1. Rb2FeBr4(10-1) slab (P2_1/m): ML-r2SCAN meta-GGA ionisation energy 4.59 eV
2. WMoS4(10-1) slab (Pc): ML-r²SCAN+rVV10 ionisation energy 5.47 eV